These calculated values have been blurred a little, so none is exact.

Going by approximate hybrid DFT (HSE06), the Eb (neutral defects, positive if bound) for La at the Zr position neighboring Ge at the Zr position (La_Zr–Ge_Zr) in monoclinic ZrO₂ (P2₁/c, no. 14) should be about 1.5 eV.
Question: For an oxygen divacancy (V_O–V_O) in zircon-type ZrSiO₄, what is the metastable transition level ε(2+/3+) measured from the VBM in approximate DFT (r2SCAN)? Answer: about 1.85 eV.
Modelling a B monovacancy neighboring Al at the B position (V_B–Al_B) in hexagonal BN (remark: Al_B–v_B(0) has rearranged away from the named sites; v_B can rearrange into a lower defect) with approximate hybrid DFT (HSE06), one finds that the Eb (neutral defects, positive if bound) is 2.55 eV.
In this work, the transition level ε(-/0) measured down from the CBM for Ga on Hf's site next to Ta on Hf's site in HfZrO4 (Pc, an ordered alloy) at the approximate hybrid DFT (HSE06) level is about 0.61 eV.
For the n-type Schottky barrier height of V₃B₂(201)/Bi₂MoO₆(100) (remark: this method failed a lab check: a barrier's change between two metals on one substrate), approximate r2SCAN+rVV10 with HSE06 band edges yields about 0.0 eV.
Method: approximate r2SCAN with HSE06 band edges; property: p-type Schottky barrier height; structure: the GaRe/amorphous ZrO₂ interface (remark: a learned potential made the glass; doubtful); value: about 3.93 eV.
For a system consisting of monolayer BiOI in contact with ZrC(100), the approximate r2SCAN+rVV10 unrelaxed work of separation W_sep is about 0.0 J/m².
We report the approximate hybrid DFT (HSE06) transition level ε(2-/0) measured from the VBM for Li on Be's site next to interstitial H in wurtzite BeO (P63mc) as 5.8 eV.
We consider an interstitial H atom neighboring Al at the Hf position (Hᵢ–Al_Hf) in monoclinic ordered Hf₀.₅Zr₀.₅O₂ (Pc, no. 7, atomically ordered alloy), for which the approximate hybrid DFT (HSE06) Eb (neutral defects, positive if bound) is about 4.36 eV.
With the approximate DFT (r2SCAN) functional, the transition level ε(+/2+) measured from the VBM for N on O's site next to Si on Sc's site in cubic Sc2O3 (Ia-3) works out to 1.49 eV.
Approximate DFT (r2SCAN) unrelaxed work of separation for the crystalline NbN/amorphous HfSiO₄ interface, with 4.5 O/nm² at the interface (remark: a learned potential made the glass): 2.83 J/m².
Here the segregation energy E_seg from the GaAs interior for P incorporated on the As sublattice at the AlAs-on-GaAs(001) interface (sheet concentration of 0.78×10¹⁴ atoms/cm²) is given by approximate DFT (r2SCAN) as about -0.1 eV.
In this work, the conduction band offset of In₂Se₃-tet with respect to MoSSe for In2Se3-tet on MoSSe at the approximate r2SCAN+rVV10 with HSE06 band edges level is about -0.22 eV.
For Cl_i at the Si/Si₀.₇₅Ge₀.₂₅(001) heterointerface (sheet concentration of 1.66×10¹⁴ atoms/cm²) (remark: the alloy is an ordered stand-in), the energy to move the impurity from the Si₀.₇₅Ge₀.₂₅ interior to the silicon interior expected from approximate DFT (r2SCAN) is about -0.02 eV.
Note that the approximate r2SCAN+rVV10 with HSE06 band edges conduction band offset of BaHfN₂ with respect to ScPdSb for P4/nmm BaHfN2(001) on F-43m ScPdSb(100) is about 1.44 eV.
For Al0.375Ga0.625As0.0625Sb0.9375/In0.875Al0.125As on InP(001), the conduction band offset of In₀.₈₇₅Al₀.₁₂₅As with respect to Al₀.₃₇₅Ga₀.₆₂₅As₀.₀₆₂₅Sb₀.₉₃₇₅ at the approximate HSE06 + spin-orbit coupling level of theory is about -0.7 eV.
For the valence band offset of Al₀.₄₃₇₅Ga₀.₅₆₂₅As with respect to In₀.₅Ga₀.₅P of Al0.4375Ga0.5625As/In0.5Ga0.5P on GaAs(001), approximate HSE06 + spin-orbit coupling yields about 0.19 eV.
The approximate PBE0 value of the Eb (As_Si′ + As_Si• ⇌ (As_Si–As_Si)×, positive if bound) for As at the Si position neighboring As at the Si position (As_Si–As_Si) in alpha-quartz SiO₂ (remark: the host may rearrange around As_Si–As_Si(0)) is about 1.9 eV.
